Estimates from a network trained on simulations for known or invented materials (not first-principles results).

* 2L-AlSe: ML-r2SCAN+rVV10 (remark: this method failed a lab check) interfacial work of separation 0.224 J/m²
* 2L-CrAu<sub>2</sub>Se<sub>4</sub>: ML-r2SCAN+rVV10 (remark: this method failed a lab check) interfacial work of separation 0.363 J/m²
* 2L-YCI: ML-r2SCAN+rVV10 (remark: this method failed a lab check) interfacial work of separation 0.238 J/m²
* bilayer Cu2Br(OH)3: ML-r2SCAN+rVV10 (remark: this method failed a lab check) interfacial work of separation 0.668 J/m²
* 2L-InI: ML-r2SCAN+rVV10 (remark: this method failed a lab check) interfacial work of separation 0.267 J/m²
* bilayer TaRhTe4: ML-r2SCAN+rVV10 (remark: this method failed a lab check) interfacial work of separation 0.356 J/m²
* 2L-TaReTe<sub>4</sub>: ML-r2SCAN+rVV10 (remark: this method failed a lab check) interfacial work of separation 0.347 J/m²
* 2L-YS<sub>2</sub>Se: ML-r2SCAN+rVV10 (remark: this method failed a lab check) interfacial work of separation 0.359 J/m²
* 2L-Nb<sub>2</sub>AgTe<sub>4</sub>: ML-r2SCAN+rVV10 (remark: this method failed a lab check) interfacial work of separation 0.449 J/m²
* 2L-NbCrTe<sub>4</sub>: ML-r2SCAN+rVV10 (remark: this method failed a lab check) interfacial work of separation 0.358 J/m²
* 2L-AgTe: ML-r2SCAN+rVV10 (remark: this method failed a lab check) interfacial work of separation 0.366 J/m²
* 2L-ThTe<sub>2</sub>I<sub>2</sub>: ML-r2SCAN+rVV10 (remark: this method failed a lab check) interfacial work of separation 0.214 J/m²
* 2L-InBr<sub>3</sub>: ML-r2SCAN+rVV10 (remark: this method failed a lab check) interfacial work of separation 0.176 J/m²
* 2L-Pd<sub>5</sub>FeI<sub>2</sub>: ML-r2SCAN+rVV10 (remark: this method failed a lab check) interfacial work of separation 0.385 J/m²
* 2L-CrSbS<sub>4</sub>: ML-r2SCAN+rVV10 (remark: this method failed a lab check) interfacial work of separation 0.272 J/m²
* bilayer FeCl2: ML-r2SCAN+rVV10 (remark: this method failed a lab check) interfacial work of separation 0.207 J/m²
* 2L-ScSe<sub>3</sub>: ML-r2SCAN+rVV10 (remark: this method failed a lab check) interfacial work of separation 0.380 J/m²
* bilayer CuTe2I: ML-r2SCAN+rVV10 (remark: this method failed a lab check) interfacial work of separation 0.301 J/m²
* 2L-AuAlTe<sub>3</sub>: ML-r2SCAN+rVV10 (remark: this method failed a lab check) interfacial work of separation 0.283 J/m²
* 2L-Sb<sub>2</sub>Ni<sub>3</sub>: ML-r2SCAN+rVV10 (remark: this method failed a lab check) interfacial work of separation 0.513 J/m²
* bilayer CdIn2S4: ML-r2SCAN+rVV10 (remark: this method failed a lab check) interfacial work of separation 0.435 J/m²
* 2L-GeP<sub>2</sub>S<sub>6</sub>: ML-r2SCAN+rVV10 (remark: this method failed a lab check) interfacial work of separation 0.259 J/m²
* 2L-NiGe<sub>3</sub>: ML-r2SCAN+rVV10 (remark: this method failed a lab check) interfacial work of separation 0.426 J/m²
* 2L-RuBr<sub>3</sub>: ML-r2SCAN+rVV10 (remark: this method failed a lab check) interfacial work of separation 0.230 J/m²